monoclinic sodium silver fluoride Na2AgF6 [P21/c]; ML-r2SCAN+rVV10; bulk modulus: 33 GPa
cubic sodium tin sulfide NaSn2S4 [Fd-3m]; ML-r2SCAN meta-GGA; bulk modulus: 48 GPa
C12H11ClN4O2Pd [C2/m]; ML-r2SCAN+rVV10; bulk modulus: 16 GPa
rhombohedral palladium tin telluride PdSnTe [R3]; ML-r2SCAN meta-GGA; bulk modulus: 85 GPa
orthorhombic BaB5O7F3 [Cmc21]; ML-r2SCAN meta-GGA; bulk modulus: 39 GPa
RbGa7O2N6 [I-4m2]; ML-r2SCAN+rVV10; bulk modulus: 152 GPa
tetragonal rubidium chromium fluoride RbCrF4 [I4/mcm]; ML-r2SCAN+U; bulk modulus: 41 GPa
rhombohedral Sr2Hf2Te2N3 [R-3m]; ML-r2SCAN+rVV10; bulk modulus: 73 GPa
tetragonal rubidium iron fluoride Rb2FeF4 [I4/mmm]; ML-r2SCAN+U; bulk modulus: 46 GPa
orthorhombic gallium platinum oxide Ga2PtO4 [Imma]; ML-r2SCAN meta-GGA; bulk modulus: 201 GPa
monoclinic TaRh2Ir8 intermetallic [C2/m]; ML-r2SCAN meta-GGA; bulk modulus: 350 GPa
Zn3Ga6Ge3As4P8 [C2]; ML-r2SCAN meta-GGA; bulk modulus: 81 GPa
orthorhombic Ga16Bi8As7P [Pmc21]; ML-r2SCAN meta-GGA; bulk modulus: 54 GPa
monoclinic NbTi9Ga3 intermetallic [C2/m]; ML-r2SCAN meta-GGA; bulk modulus: 119 GPa
cubic barium yttrium niobium oxide Ba4YNb3O12 [Im-3m]; ML-r2SCAN meta-GGA; bulk modulus: 162 GPa
monoclinic NaLaNi2WO8 [C2/c]; ML-r2SCAN meta-GGA; bulk modulus: 153 GPa